Cs$_2$Co$_2$O$_5$ in Cmcm | ML-r2SCAN meta-GGA | d ln μ/d ln V of the magnetic moment μ: 0.1